cryolite-type sodium hexafluoromanganate(III), at 300 kelvin / ML-r2SCAN+U / isotopically pure lattice thermal conductivity 1.21 W/(m K)